Surrogate-model predictions

Ir(001) on W2C(101) (ζ-Fe2N structure); ML-estimated r²SCAN+rVV10 (remark: this method has passed no lab check, and failed one on pairs that react); interfacial work of separation: 5.38 J m⁻²
Fm-3m Th(100) on P41212 SiO2(100); ML-estimated r²SCAN+rVV10 (remark: this method failed a lab check: work of separation); interfacial work of separation: 2.7 J m⁻²
Pnma PtSi(011) on P63/mmc Cd(10-10); ML-estimated r²SCAN+rVV10; interfacial work of separation: 1.77 J m⁻²
Hf2S(10-10)/BaMoO3(111) interface; ML-estimated r²SCAN+rVV10; interfacial work of separation: 2.14 J m⁻²
CuTe(001)/Nb4O5(201) interface; ML-estimated r²SCAN+rVV10; interfacial work of separation: 0.84 J m⁻²
PrHg(110)/AgScO2(0001) interface; ML-estimated r²SCAN+rVV10 (remark: this method failed a lab check: work of separation); interfacial work of separation: 2.68 J m⁻²
RuAl(110)–rhombohedral perovskite-type LaAlO3(11−20) interface; ML-estimated r²SCAN+rVV10 (remark: this method failed a lab check: a work of adhesion's change between two substrates); interfacial work of separation: 1.69 J m⁻²
Mg(0001)/PbSe(100) interface; ML-estimated r²SCAN+rVV10 (remark: this method failed a lab check: work of separation); interfacial work of separation: 0.75 J m⁻²
Dy(10-11)/Co2Al9(101) interface; ML-estimated r²SCAN+rVV10; interfacial work of separation: 2.93 J m⁻²
HfSi(001)/Ta(110) interface; ML-estimated r²SCAN+rVV10; interfacial work of separation: 3.78 J m⁻²
KCuO2(110)/cubic ZrO2(111) interface; ML-estimated r²SCAN+rVV10; interfacial work of separation: 0.35 J m⁻²
Zr(10-10)/Nb3Si2(100) interface; ML-estimated r²SCAN+rVV10; interfacial work of separation: 4.12 J m⁻²
PrMg(110)/K3P(0001) interface; ML-estimated r²SCAN+rVV10 (remark: this method failed a lab check: work of separation); interfacial work of separation: 0.35 J m⁻²
ScB2(11-20)/V3Ge(100) interface; ML-estimated r²SCAN+rVV10; interfacial work of separation: 3.91 J m⁻²
AuSn4(001)/NiSi2(111) interface; ML-estimated r²SCAN+rVV10; interfacial work of separation: 1.37 J m⁻²
C2/m BaBiO3(10-1) on C2/m SrBi2O4(100); ML-estimated r²SCAN+rVV10; interfacial work of separation: 0.52 J m⁻²